Surrogate-model predictions

* bcc Nb(111) on tetragonal SnO2(100): estimated r2SCAN+rVV10 (remark: this method failed a lab check: work of separation) ideal work of separation (W_sep) 4.23 J/m^2